- film of VRh on diamond (110): ML-r2SCAN with HSE06 band edges (remark: this method failed a lab check) Schottky barrier Φ_n 4.2 eV
- Rb₂NaY₄TlTe₈ in C2/c: ML-HSE06 predicted band-gap energy 1.8 eV
- LiCu₃TiTe₄ in P4̄3m, (100) slab: ML-r2SCAN valence band maximum below the vacuum level 4.3 eV
- AgHf on amorphous HfSiO4: ML-r2SCAN (remark: a learned potential made the glass) unrelaxed work of separation 1.2 J/m2
- film of tetragonal InGaP₂ (100) [zincblende (110)] on hexagonal CdSe (101̄0): ML-r2SCAN+rVV10 with HSE06 band edges barrier height for holes going from InGaP₂ to CdSe 0.5 eV
- CdZn₃Se₄ in P4̄m2, Se on the Zn site (SeZn): ML-r2SCAN+rVV10 with HSE06 band edges (remark: further charges may be stable) (−/0) level relative to the valence band maximum 1.7 eV
- HgBi₂Te₄ in I4̄, Te vacancy (VTe), under the most favorable growth conditions for the defect: ML-r2SCAN+rVV10 with HSE06 band edges (remark: further charges may be stable) defect formation energy at mid-gap 1.1 eV
- Mg₃Cd₃Te₂O₄ in Cm, Te self-interstitial (Teᵢ): ML-HSE06 (remark: further charges may be stable) (0/+) level relative to the valence band maximum 0.4 eV
- Rb₂MgGeTe₄ in I4̄2m, Rb vacancy (V_Rb) diffusion, ion charge: 2, path: the easiest: ML-HSE06 on a learned potential's paths diffusion barrier 0.7 eV
- YbGaPd in P6₃/mmc: ML-r2SCAN predicted band-gap energy 0.0 eV
- film of LuSi on GaAs (100): ML-r2SCAN with HSE06 band edges (remark: this method failed a lab check) Schottky barrier Φ_n 0.4 eV
- Sr₂YZn₆ in Pmmn: ML-r2SCAN predicted band-gap energy 0.0 eV
- InSc₂Se₄ in P2/m: ML-r2SCAN+rVV10 K_0 43 GPa
- interface of GaAs₀.₂₅Sb₀.₇₅ with Al₀.₆₂₅Ga₀.₃₇₅As₀.₄₃₇₅Sb₀.₅₆₂₅, pseudomorphic on AlAs(001): ML-HSE06+SOC (remark: this method failed a lab check) barrier height for electrons going from GaAs₀.₂₅Sb₀.₇₅ to Al₀.₆₂₅Ga₀.₃₇₅As₀.₄₃₇₅Sb₀.₅₆₂₅ 0.0 eV
- glassy Ir₀.₄₆Fe₀.₃₈Ti₀.₁₂B₀.₀₄: ML-r2SCAN (remark: a learned potential made the glass; the modulus is about 15% above a fully relaxed glass's) modulus of elasticity 153 GPa
- Si₀.₅₆B₀.₃₇Ba₀.₀₇Ox glass: ML-r2SCAN with HSE06's shift (remark: a learned potential made the glass; this method failed a lab check) predicted E_Tauc 7.2 eV